Predictions of a model fitted to DFT for known or invented materials

Calculations on Ca3ZnSe4 in No. 215 with ML-r2SCAN meta-GGA yield a r2SCAN-BTE orientationally averaged lattice thermal conductivity at 300 K in the isotopically pure limit of 3 W/m-K.